Estimates from a network trained on simulations (not simulated directly):

Formula; Space group; Case; Theory; Remark; Transition level above valence band (+1/0) [eV]
Mo2O4(P2O7); Pnma, orthorhombic; lithium interstitial (Li_i); ML-HSE06; further charges may be stable; 3.25
BaTi2O5 (BT2); Pnma, orthorhombic; niobium incorporated on the titanium sublattice (Nb_Ti); ML-HSE06; further charges may be stable; 3.95
Ba2Zr2O7; Imma, orthorhombic; fluorine incorporated on the oxygen sublattice (F_O); ML-r2SCAN with HSE06 band edges; further charges may be stable; 2.04
M-holmium orthotantalate; -; zirconium incorporated on the holmium sublattice (Zr_Ho); ML-HSE06; "further charges may be stable; 4f levels left out"; 4.92
MgSO4 (anhydrous magnesium sulfate); Cmcm, orthorhombic; chlorine incorporated on the oxygen sublattice (Cl_O); ML-r2SCAN with HSE06 band edges; further charges may be stable; 3.79
AgRhCdGeS4; I-4, tetragonal; lithium interstitial (Li_i); ML-r2SCAN with HSE06 band edges; further charges may be stable; 1.37
ordered Ge0.3125Si0.6875; Cm, monoclinic; antimony incorporated on the germanium sublattice (Sb_Ge); ML-HSE06; further charges may be stable; 1.03
Mg2Ge3O8; C2/m; Al on Mg's site; ML-DD-RSH-CAM; further charges may be stable; 6.91
ZrNbWN5; Pnma, orthorhombic; native zirconium interstitial (Zr_i); ML-r2SCAN with HSE06 band edges; further charges may be stable; 2.08
SrZrF6 (strontium hexafluorozirconate); Cmme, orthorhombic; native strontium interstitial (Sr_i); ML-r2SCAN with HSE06 band edges; further charges may be stable; 7.91
In2O3 (diindium trioxide); Ia-3, cubic; aluminum incorporated on the indium sublattice (Al_In); ML-r2SCAN with HSE06 band edges; further charges may be stable; 0.64
In(NO3)3 (indium trinitrate); Cc, monoclinic; fluorine incorporated on the oxygen sublattice (F_O); ML-DD-RSH-CAM; further charges may be stable; 3.83